Predictions of a model fitted to DFT (not calculations)

| Formula | Symmetry | Case | Theory | Remark | Result |
|---|---|---|---|---|---|
| In<sub>0.3125</sub>Al<sub>0.6875</sub>As<sub>0.1875</sub>Sb<sub>0.8125</sub>/InAs (substrate: InAs(110)) | - | - | ML-HSE06 + SOC | this method failed a lab check | band offset CBM(InAs) − CBM(In<sub>0.3125</sub>Al<sub>0.6875</sub>As<sub>0.1875</sub>Sb<sub>0.8125</sub>) -1.31 eV |
| KAgCu2Cl4 | I222 | (001) surface | ML-r2SCAN+rVV10 | - | ionization potential 5.53 eV |
| InV<sub>2</sub>Ti<sub>2</sub> | I4/mmm, no. 139 | - | ML-r²SCAN | - | plasma energy 2.64 eV |
| FeOI (2L) | - | - | ML-r2SCAN+rVV10 | this method failed a lab check | work of adhesion 0.258 J/m² |
| SiGe (Ge fraction 0.53125)/SiGe (Ge fraction 0.78125) (substrate: Si(001)) | - | - | ML-HSE06 + SOC | this method failed a lab check | band offset VBM(Si<sub>0.46875</sub>Ge<sub>0.53125</sub>) − VBM(Si<sub>0.21875</sub>Ge<sub>0.78125</sub>) -0.27 eV |
| tantalum in tungsten at 450 K | - | - | ML-r²SCAN | - | grain boundary segregation free energy -0.25 eV |
| FrMgSbTe3 | P21/m | - | ML-r2SCAN+rVV10 | - | valence-band hole effective mass 1.00 m_e |
| LaPt2 | Fd-3m | - | ML-PBEsol | - | intrinsic resistivity at 300 K 30.4 uOhm cm |